- Y₄Pd₃Si (Pmm2, no. 25): ML-r²SCAN+rVV10 predicted band gap 0.00 eV
- (0001)-oriented Nb₄GaC₂Ge surface (P6̄m2, no. 187): ML-RPBE adsorption energy of H by RPBE -1.01 eV
- Li₃Rh₃Sn₂ (R3m, no. 160): ML-DFT-r2SCAN shear modulus 51 GPa
- Ni₂B (112) (CuAl2 type)/Pt (111) interface: ML-r²SCAN+rVV10 (remark: this method failed a lab check) work of separation 4.16 J/m²
- Cs3Na2PuBr9 (P21): ML-r²SCAN+rVV10 shear modulus 7.0 GPa
- Ca7H12I2 (P-6): ML-DFT-r2SCAN shear modulus 32.8 GPa
- TiCuSnGeTe6 (P-3): ML-r²SCAN+rVV10 shear modulus 15.5 GPa
- Lu₁₇MnAl₆O₃₆ (P1, no. 1): ML-r²SCANh predicted band gap 2.49 eV
- Cs3Er2I9 (I-4): ML-r²SCAN+rVV10 electron effective mass 1.62 m_e
- OsIn2Ga4 (Fmmm), (120) surface: ML-DFT-r2SCAN surface energy 0.88 J/m2
- Sc₁₄Pa₃AlGa₇Ag₇ (Fm3̄m, no. 225), V_Ga× defect, Ga-rich: ML-DFT-r2SCAN formation energy 2.73 eV
- Sr₄As₂O (I4/mmm, no. 139), Tb_Sr defect, in the growth that favours it most: ML-r²SCAN+rVV10 with HSE06 band edges (remark: further charges may be stable) formation energy with Fermi level in mid gap -0.20 eV
- amorphous 31.6La₂O₃-61.8SiO₂-6.6MgO (mol%): ML-r²SCAN+rVV10 (remark: a learned potential made the glass) density 4.65 g/cm³
- HoTiNi₄B₄Sb₂ (Pmm2, no. 25): ML-DFT-r2SCAN plasma frequency 3.28 eV
- amorphous 28In₂O₃-23.5Ga₂O₃-27.3GeO₂-21.2ZnO (mol%): ML-r²SCAN+rVV10 (remark: a learned potential made the glass) density 5.78 g/cm³
- FeCrO₄ (P3₁21, no. 152), at 300 K: ML-r²SCAN+U isotopically pure lattice thermal conductivity 2.11 W/(m K)
- Sr₀.₅Pb₀.₅Zr₀.₇₅Ti₀.₂₅O₃/PbHfO₃ (substrate: Ba₀.₅Pb₀.₅SnO₃(001)): an ML model of a dielectric-dependent hybrid with spin–orbit coupling (remark: this method failed a lab check) hole barrier from the first layer into the second 0.00 eV
- Sc₂Ag₂Ga₃Al (Cm, no. 8): ML-DFT-r2SCAN formation energy -0.43 eV/atom
- Fe5Ge2B (I4/mcm), (101) surface: ML-DFT-r2SCAN work function 4.48 eV
- NaLaMn₂O₆ (C2/c, no. 15): ML-r²SCAN+U+rVV10 bulk modulus 117 GPa
- (111)-oriented Co₂₁Ga₂B₆ surface (Fm3̄m, no. 225): ML-DFT-r2SCAN adsorption energy of CH3 by r2SCAN 0.28 eV
- SiO₂ (001) (α-cristobalite structure)/CuAu (101) interface: ML-r²SCAN+rVV10 (remark: this method failed a lab check) work of separation 1.39 J/m²
- film of tetragonal TmOI (001) on cubic Y₂O₃ (110): ML-r²SCAN+rVV10 with HSE06 band edges (remark: 4f levels left out) valence offset (film less substrate) -0.70 eV
- Si₀.₃₄₃₇₅Ge₀.₆₅₆₂₅/Si₀.₃₁₂₅Ge₀.₆₈₇₅ (substrate: Si₀.₃₁₂₅Ge₀.₆₈₇₅(001)): ML-HSE06 with spin–orbit coupling (remark: this method failed a lab check) hole barrier from the first layer into the second -0.02 eV
- Ba2PtIrO6 (C2/m): ML-r²SCAN and HSE06 static dielectric constant 16.8
- InGaO₃ (P6₃/mmc, no. 194), Ba_Ga defect: ML-r²SCAN with HSE06 band edges (remark: further charges may be stable) transition level above valence band (0/-1) 1.35 eV
- BaAlGa6 (P4/mmm): ML-DFT-r2SCAN shear modulus 31.6 GPa
- Hf₂Au/CdZnTe₂ (001) interface: ML-r²SCAN with HSE06 band edges (remark: this method failed a lab check) electron barrier 0.61 eV
- a-In₁₁As₉Sb₃Te₇₇: ML-r²SCAN+rVV10 (remark: a learned potential made the glass) density 5.72 g/cm³
- In6Se3S2 (R-3m), neutral Se vacancy, Se-rich: ML-r²SCAN+rVV10 formation energy 1.91 eV
- SrPtZn6 (P4/mmm): ML-DFT-r2SCAN resistivity at 300 K 16.7 μΩ cm
- GaSiAsO₅ (P1, no. 1): ML-DFT-r2SCAN static dielectric constant 6.41